At the ML-GGA-PBEsol level, GaRh$_{2}$ (111) (space group Fm$\bar{3}$m) shows a surface energy of 1.87 J m-2.

At the ML-r²SCAN level, ZnPd$_{2}$ (101) (space group I4/mmm) shows a surface energy of 1.65 J m-2.

At the ML-r²SCAN level, NiSmP (10$\bar{1}$0) (space group P6$_{3}$/mmc) shows a surface energy of 1.79 J m-2.

According to ML-r²SCAN, spinel magnesium ferrite (100) has a surface energy of 1.29 J m-2.

According to ML-r²SCAN, Ti$_{6}$Sc$_{2}$Te$_{3}$As$_{4}$ (0001) (space group P$\bar{3}$m1) has a surface energy of 0.82 J m-2.

At the ML-r2SCAN+rVV10 level, Au$_{3}$FrSe$_{2}$ (0001) (space group P$\bar{3}$m1) shows a surface energy of 0.27 J m-2.

According to ML-r²SCAN, the (100) face of triiron phosphide (Fe$_{3}$P) (space group I$\bar{4}$) has a surface energy of 1.87 J m-2.

According to ML-RPBE, zinc-blende Sn$_{0.5}$Ge$_{0.5}$ (110) has a surface energy of 0.61 J m-2.

At the ML-r²SCAN level, the (210) surface of Hf3TiZn2Se8 (space group Fd-3m) shows a surface energy of 0.58 J m-2.

At the ML-r²SCAN level, ordered Si$_{0.4}$Ge$_{0.6}$O$_{2}$ (40$\bar{1}$) (space group C2/c) shows a surface energy of 1.12 J m-2.

At the ML-GGA-PBEsol level, the (001) surface of LaBi2 (space group I4/mcm) shows a surface energy of 0.72 J m-2.

According to ML-r2SCAN+rVV10, PtCe$_{3}$Sb$_{4}$ (103) (space group I$\bar{4}$2d) has a surface energy of 1.03 J m-2.

According to ML-r²SCAN, trirutile nickel antimonate (201) has a surface energy of 1.54 J m-2.

At the ML-r²SCAN level, Ta$_{4}$Sr$_{5}$O$_{15}$ (001) (space group P1) shows a surface energy of 0.88 J m-2.

At the ML-r²SCAN level, LuScCu$_{4}$Te$_{4}$Ru$_{2}$ (100) (space group P4/m) shows a surface energy of 0.57 J m-2.

According to ML-r²SCAN, Zn$_{2}$HgGe$_{3}$As$_{6}$ (310) (space group Pna2$_{1}$) has a surface energy of 0.57 J m-2.